Surrogate-model predictions

{"formula": "AlN", "case": "P_{i} diffusion, triply positive", "xc": "surrogate HSE06", "migration barrier [eV]": 1.84}
{"formula": "cubic Sc2O3", "case": "nearest-neighbor W_{Sc}–N_{O} pair", "xc": "ML-estimated HSE06", "binding energy E_b for E_F at the CBM (isolated defects minus complex) [eV]": 0.08}
{"formula": "zinc-blende GaAs", "sg": "F-43m", "case": "W on Ga's site next to interstitial Na", "xc": "ML-estimated HSE06", "binding energy E_b for (W_{Ga}–Na_{i})⁺² from W_{Ga}⁺¹ + Na_{i}⁺¹ (isolated defects minus complex) [eV]": -0.12}
{"formula": "ZrHfO4", "sg": "#7", "case": "nearest-neighbor Cu_{Hf}–C_{Zr} pair, an ordered alloy", "xc": "ML-HSE06", "remark": "shallow levels aren't counted", "ε(-7/-5) − E_v [eV]": 5.36}
{"formula": "alpha-quartz GeO2", "sg": "P3121", "case": "Cl on O's site next to interstitial Cu", "xc": "ML-predicted HSE06", "remark": "shallow levels aren't counted", "ε(0/+2) − E_v [eV]": 3.62}
{"formula": "hexagonal La2O3", "case": "nearest-neighbor Zn_{La}–C_{La} pair", "xc": "ML-HSE06", "remark": "shallow levels aren't counted", "ε(-5/-4) − E_v [eV]": 4.5}
{"formula": "corundum (Al2O3)", "case": "nearest-neighbor Re_{Al}–Mn_{Al} pair", "xc": "ML-HSE06", "remark": "shallow levels aren't counted", "ε(+1/+2) − E_v [eV]": 2.43}
{"formula": "2H-WS2", "sg": "#194", "case": "nearest-neighbor Co_{i}–Ba_{W} pair", "xc": "surrogate HSE06", "binding energy E_b for (Ba_{W}–Co_{i})⁺¹ from Ba_{W}⁰ + Co_{i}⁺¹ (isolated defects minus complex) [eV]": 0.47}
{"formula": "bixbyite In2O3", "sg": "#206", "case": "nearest-neighbor Mg_{In}–Li_{In} pair", "xc": "ML-estimated HSE06", "remark": "shallow levels aren't counted", "ε(-1/0) − E_v [eV]": 1.24}
{"formula": "C", "sg": "Fd-3m", "case": "Pt on C's site next to interstitial C", "xc": "surrogate HSE06", "remark": "shallow levels aren't counted", "ε(-2/-1) − E_v [eV]": 4.3}
{"formula": "rutile TiO2", "sg": "P42/mnm", "case": "Ga on Ti's site next to interstitial Cl", "xc": "ML-HSE06", "binding energy E_b for (Ga_{Ti}–Cl_{i})⁰ from Ga_{Ti}⁻¹ + Cl_{i}⁺¹ (isolated defects minus complex) [eV]": 0.32}
{"formula": "hafnon (HfSiO4)", "case": "nearest-neighbor F_{i}–Be_{i} pair", "xc": "ML-predicted HSE06", "remark": "shallow levels aren't counted", "ε(-1/+1) − E_v [eV]": 5.44}
{"formula": "GaN", "case": "nearest-neighbor N_{i}–C_{N} pair", "xc": "ML-HSE06", "remark": "shallow levels aren't counted", "ε(+2/+3) − E_v [eV]": 0.4}
{"formula": "monoclinic HfO2", "sg": "P21/c", "case": "Li on Hf's site next to interstitial Cu", "xc": "ML-HSE06", "binding energy E_b for neutral defects (isolated defects minus complex) [eV]": 7.24}
{"formula": "GaSb", "case": "nearest-neighbor Nb_{Ga}–Ag_{Ga} pair", "xc": "ML-predicted HSE06", "remark": "shallow levels aren't counted", "ε(-1/0) − E_v [eV]": 0.15}
{"formula": "beta-Ga2O3", "sg": "C2/m", "case": "C on Ga's site next to Sc on Ga's site", "xc": "estimated HSE06", "binding energy E_b for Fermi level at the host's own trapped hole's level (isolated defects minus complex) [eV]": 0.35}
{"formula": "rocksalt TiC", "case": "V_{C}-mediated Sn_{C} diffusion", "xc": "estimated r2SCAN", "migration barrier [eV]": 5.83}
{"formula": "CuAu-I ordered GaInAs2", "case": "nearest-neighbor N_{i}–Si_{In} pair, an ordered alloy", "xc": "estimated HSE06", "binding energy E_b for (Si_{In}–N_{i})⁰ from Si_{In}⁺¹ + N_{i}⁻¹ (isolated defects minus complex) [eV]": 1.06}
{"formula": "rutile SnO₂", "case": "tin-site molybdenum complexed with tin-site rhenium", "xc": "ML-HSE06", "remark": "shallow levels aren't counted", "ε(+2/+3) − E_v [eV]": 1.91}
{"formula": "monoclinic ZrO2", "sg": "#14", "case": "nearest-neighbor N_{i}–Nb_{Zr} pair", "xc": "ML-predicted HSE06", "binding energy E_b for (Nb_{Zr}–N_{i})⁻² from Nb_{Zr}⁰ + N_{i}⁻² (isolated defects minus complex) [eV]": 0.35}
{"formula": "bcc Ta", "case": "V_{Ta}-mediated P_{Ta} diffusion", "xc": "ML-r2SCAN", "migration barrier [eV]": 1.23}
{"formula": "ZnSe", "case": "nearest-neighbor H_{i}–P_{Zn} pair", "xc": "ML-predicted HSE06", "binding energy E_b for E_F at the CBM (isolated defects minus complex) [eV]": 0.25}
{"formula": "α-quartz SiO2", "sg": "#154", "case": "nearest-neighbor Fe_{Si}–F_{O} pair", "xc": "ML-predicted HSE06", "binding energy E_b for (F_{O}–Fe_{Si})⁺¹ from F_{O}⁺¹ + Fe_{Si}⁰ (isolated defects minus complex) [eV]": 0.82}
{"formula": "2H-MoS2", "sg": "P63/mmc", "case": "Ga on Mo's site next to Zr on Mo's site", "xc": "ML-estimated HSE06", "binding energy E_b for neutral defects (isolated defects minus complex) [eV]": 0.58}
{"formula": "ZnO", "case": "nearest-neighbor Si_{O}–P_{O} pair", "xc": "ML-predicted HSE06", "remark": "shallow levels aren't counted", "ε(0/+1) − E_v [eV]": 1.74}
{"formula": "Si", "case": "nearest-neighbor N_{i}–Mn_{i} pair", "xc": "surrogate HSE06", "binding energy E_b for E_F at the CBM (isolated defects minus complex) [eV]": 2.19}
{"formula": "Ge", "case": "nearest-neighbor O_{Ge}–Ga_{Ge} pair", "xc": "surrogate HSE06", "remark": "shallow levels aren't counted", "ε(0/+1) − E_v [eV]": 0.44}
{"formula": "cubic Y2O3", "sg": "#206", "case": "nearest-neighbor Fe_{i}–F_{O} pair", "xc": "ML-predicted HSE06", "binding energy E_b for (F_{O}–Fe_{i})⁺⁴ from F_{O}⁺¹ + Fe_{i}⁺³ (isolated defects minus complex) [eV]": -0.97}
{"formula": "3C-SiC", "case": "Au_{i} diffusion, singly negative", "xc": "estimated r2SCAN", "migration barrier [eV]": 1.76}
{"formula": "beta-Si3N4", "case": "nearest-neighbor Mg_{Si}–Ga_{Si} pair", "xc": "ML-estimated HSE06", "remark": "shallow levels aren't counted", "ε(0/+1) − E_v [eV]": 0}
{"formula": "cuprite Cu2O", "case": "Pd_{i} diffusion, doubly positive", "xc": "ML-predicted HSE06", "migration barrier [eV]": 0.84}
{"formula": "GaP", "case": "B_{i} diffusion, triply positive", "xc": "ML-r2SCAN", "migration barrier [eV]": 1.17}